Estimates from a network trained on simulations

CuGe3P3 [Pmc21] was studied in ML-r2SCAN, where its shear modulus G equals 43.6 GPa.
TmLaS3 [R3c] was studied in ML-r2SCAN, where its shear modulus G equals 26.4 GPa.
CoHf9W4 [I-4m2] was studied in ML-PBEsol, where its shear modulus G equals 46.3 GPa.
Within ML-r²SCAN+rVV10, Ba10HgMnNi3Zn3 [Pmmm] is found to have a shear modulus G of 9.7 GPa.
Cu3GeO10P2 [P2_1/m] was studied in ML-r2SCAN, where its shear modulus G equals 44.2 GPa.
AsZr2PdSn2Al3 [Amm2] was studied in ML-r2SCAN, where its shear modulus G equals 39.6 GPa.
Al2BiO5 [P4/mmm] was studied in ML-r²SCAN+rVV10, where its shear modulus G equals 84 GPa.
Within ML-r2SCAN, Sc8As3Se5 [I-43d] is found to have a shear modulus G of 53 GPa.
ThW2Si2C [P4/mmm] was studied in ML-r2SCAN, where its shear modulus G equals 123 GPa.
Within ML-r2SCAN, Ca4GaGe4Ni2 [C2/m] is found to have a shear modulus G of 42.2 GPa.
Fe2Ni10S8Se4Sn [P3m1] was studied in ML-r2SCAN, where its shear modulus G equals 37.0 GPa.
AgS3SrY [Pnma] was studied in ML-r²SCAN+rVV10, where its shear modulus G equals 30.1 GPa.